* BaRh2Ga2 (space group I4/mmm): ML-r²SCAN electronic DOS g(EF) 0.230 per eV per atom
* La4As2Br3 (space group P-3m1, no. 164): ML-r2SCAN+rVV10 electronic DOS g(EF) 0.367 per eV per atom
* Ba2Mo6N9 (space group P-31m, no. 162): ML-PBEsol electronic DOS g(EF) 0.369 per eV per atom
* Ag2BiO3 (space group P-3): ML-r²SCAN electronic DOS g(EF) 0.129 per eV per atom
* Ti3CuC (space group Cmcm, no. 63): ML-r²SCAN electronic DOS g(EF) 0.63 per eV per atom
* Nd3Zr2Ga6Si3Ni8 (space group Pm-3m): ML-r²SCAN electronic DOS g(EF) 0.526 per eV per atom
* YCo2B2 (space group I4/mmm, no. 139): ML-r2SCAN+rVV10 electronic DOS g(EF) 0.290 per eV per atom
* CePdScS3 (space group P21/m, no. 11): ML-r²SCAN electronic DOS g(EF) 0.172 per eV per atom
* Cu34Ga11Al6 (space group R3m): ML-PBEsol electronic DOS g(EF) 0.240 per eV per atom
* Y3Rh8Sn (space group R3m): ML-r²SCAN electronic DOS g(EF) 0.70 per eV per atom
* Pb2La3CoFe4O15 (space group R3m, no. 160): ML-r2SCAN+U electronic DOS g(EF) 0.078 per eV per atom
* Os5O14 (space group Cmmm, no. 65): ML-r²SCAN electronic DOS g(EF) 0.306 per eV per atom